Surrogate-model predictions

When cubic PbTe(110) on top of tetragonal SnO₂(110) is calculated with surrogate r2SCAN+rVV10, the work of separation is 0.96 J/m².
When pyrochlore Lu₂Sn₂O₇(110) on top of orthorhombic BaZnF₄(010) is calculated with surrogate r2SCAN+rVV10, the work of separation is 0.81 J/m².
When CsCl-type LiTl(110) on top of orthorhombic Ag₂BaSnS₄(001) is calculated with surrogate r2SCAN+rVV10 (remark: this method failed a lab check: work of separation), the work of separation is 0.8 J/m².
We ran surrogate r2SCAN+rVV10 on hexagonal Nb₅N₆(10-10) on top of A15 Nb₃Te(100) and found that its work of separation is 4.25 J/m².
We ran surrogate r2SCAN+rVV10 on tetragonal NbP(001) on top of orthorhombic antiperovskite Sr₃SiO(010) (remark: this method failed a lab check: work of separation) and found that its work of separation is 1.46 J/m².
We ran surrogate r2SCAN+rVV10 on I4/mmm WSi2(101) on P63/mmc Os(0001) and found that its work of separation is 4.58 J/m².
We ran surrogate r2SCAN+rVV10 on P63mc AlN(10-10) on Pnma PbBr2(001) and found that its work of separation is 0.65 J/m².
We ran surrogate r2SCAN+rVV10 on hexagonal Pt₂B(10-10) on top of orthorhombic Ag₃Sn(100) and found that its work of separation is 2.33 J/m².
We ran surrogate r2SCAN+rVV10 on Fe(110) on Sr-terminated SrSnO₃(010) (remark: this method failed a lab check: a work of adhesion's change between two substrates) and found that its work of separation is 1.34 J/m².
We ran surrogate r2SCAN+rVV10 on cubic GaN(100) on top of ε-GaSe(0001) and found that its work of separation is 0.39 J/m².
When cubic AgBr(111) on top of hexagonal GaS(0001) is calculated with surrogate r2SCAN+rVV10, the work of separation is 0.26 J/m².
When rhombohedral RbSmO₂(10-14) on top of rhombohedral BiFeO₃(11-20) is calculated with surrogate r2SCAN+rVV10, the work of separation is 1.33 J/m².
We ran surrogate r2SCAN+rVV10 on Pm-3m SrTl(110) on P63/mmc PdTe(10-10) and found that its work of separation is 1.5 J/m².
We ran surrogate r2SCAN+rVV10 on ilmenite-type CaSnO₃(0001) on top of trigonal Pr₂O₂S(0001) and found that its work of separation is 0.83 J/m².
We ran surrogate r2SCAN+rVV10 on zinc-blende AlSb(111)A on top of rhombohedral SmSI(0001) and found that its work of separation is 0.29 J/m².
We ran surrogate r2SCAN+rVV10 on Im-3m Nb(100) on P21/c MoO2(10-1) and found that its work of separation is 3.21 J/m².
We ran surrogate r2SCAN+rVV10 on Rh(111) on NbN(001) (remark: this method has passed no lab check, and failed one on pairs that react) and found that its work of separation is 3.73 J/m².
When cubic Ni₃Ge(100) on top of orthorhombic TiSi(110) is calculated with surrogate r2SCAN+rVV10, the work of separation is 4.82 J/m².
We ran surrogate r2SCAN+rVV10 on cubic ScPt₃(110) on top of bcc Mo(111) and found that its work of separation is 5.23 J/m².
We ran surrogate r2SCAN+rVV10 on cubic FeCo(110) on top of cubic VN(100) and found that its work of separation is 3.12 J/m².
When Pb(001) on zinc blende-type SiC(110) is calculated with surrogate r2SCAN+rVV10 (remark: this method failed its lab check), the work of separation is 1.38 J/m².
We ran surrogate r2SCAN+rVV10 on P42/nmc HfO2(101) on Pmn21 Cu3AsS4(010) and found that its work of separation is 0.75 J/m².
When cubic Laves phase PrPt₂(100) on top of orthorhombic ZrSi(010) is calculated with surrogate r2SCAN+rVV10, the work of separation is 3.48 J/m².
When tetragonal Sn(101) on top of tetragonal Rb₂CaH₄(001) is calculated with surrogate r2SCAN+rVV10 (remark: this method failed a lab check: work of separation), the work of separation is 0.41 J/m².